1. SrGe0.25Sn0.75O3/SrTi0.75Zr0.25O3 heterostructure, pseudomorphic on Sr0.5Ca0.5Zr0.5Ti0.5O3(001): an ML model of a dielectric-dependent hybrid+SOC (remark: this method failed a lab check) valence band offset (first layer relative to the second layer) -0.58 eV
2. La4Al15Zn17Cu6Ag3 (space group P2/m, No. 10): ML-DFT (r2SCAN) resistivity ρ at 300 K 20.5 μΩ-cm
3. ordered Ag7In0.5Al0.5 (space group Amm2, No. 38): ML-DFT (r2SCAN) E_f 0.00 eV per atom
4. K2FeGeSi2O9 (space group P-1, No. 2): ML-r2SCAN+U hole mass 7.2 m0
5. PbTiO3/CaZrO3 heterostructure, pseudomorphic on NaNbO3(001): an ML model of a dielectric-dependent hybrid+SOC (remark: this method failed a lab check) conduction band offset (second layer relative to the first layer) 2.33 eV
6. C7H12Nb4S5 (space group P21): ML-r2SCAN+rVV10 me* 6.5 m0
7. Na3SbSe4 (space group R3c): ML-r2SCAN, averaged at 300 K, over all directions mean hole effective mass mh* 1.37 m0
8. a-Hf27.6B8.2Y1.5O48.9N13.8: ML-r2SCAN+rVV10 (remark: a learned potential made the glass) Young modulus 140 GPa
9. Sn2Sc2Te2Se3S2(011) surface (space group P-1, No. 2): ML-DFT (r2SCAN) ionization potential (IP) 5.78 eV
10. a-Ge-Al-La-Ti-O (cation ratio Ge:Al:La:Ti = 67:14:10:9): ML-r2SCAN with HSE06's shift (remark: a learned potential made the glass; this method failed a lab check) estimated Tauc optical gap 4.75 eV
11. CuZn4Ga(103) surface (space group I4/mcm, No. 140): ML-DFT (r2SCAN) surface energy σ 0.91 J m⁻²
12. Ba7Sr2Sc14Co4S6 (space group P-3m1, No. 164): ML-r2SCAN+D4 shear elastic modulus 15.6 GPa
13. Rh3Pt2Ge2 (space group Cmcm, No. 63): ML-r2SCAN+rVV10 E_f -0.33 eV per atom
14. HfO2 with a PdZr3 overlayer: ML-DFT (r2SCAN) (remark: a learned potential made the glass) work of adhesion Wad for rigid separation 3.49 J m⁻²
15. C (carbon) (space group P63/mmc, No. 194), Mn as a dilute alloying solute: ML-r2SCAN+rVV10 impurity solution energy relative to its pure element 5.04 eV
16. ZrO2 with a crystalline HfVN2 overlayer: ML-DFT (r2SCAN) (remark: a learned potential made the glass; this method failed a lab check) EWF 3.51 eV
17. VNbF6 (space group I4/mmm, No. 139): ML-DFT (r2SCAN) E_f -3.17 eV per atom
18. Pb (lead) (space group P63/mmc, No. 194), Gd as a dilute alloying solute: ML-DFT (r2SCAN) impurity solution energy relative to its pure element -0.74 eV
19. Pbcn Mo2C(101) on R-3m RbSmSe2(10-14): ML-r2SCAN+rVV10 with HSE06 band edges (remark: this method failed a lab check; 4f levels left out) Schottky barrier to the conduction band 0.55 eV
20. Ru3Be on amorphous HfSiO4: ML-DFT (r2SCAN) (remark: a learned potential made the glass; this method failed a lab check) EWF 4.54 eV
21. YGa2Cu4 (space group I4/mmm): ML-DFT (r2SCAN) free-carrier plasma frequency 5.27 eV
22. CaMnHf2Se6 (space group Fdd2, No. 43), manganese vacancy: ML-r2SCAN with HSE06 band edges (remark: further charges may be stable) (0/-) level relative to the valence band maximum 0.30 eV
23. ZnSiAg2WS8 (space group R-3, No. 148): ML-GW (G0W0 from HSE06) estimated electronic band gap 1.66 eV
24. ZrHfN(001) surface (space group P4/nmm, No. 129): ML-DFT (r2SCAN) workfunction 2.81 eV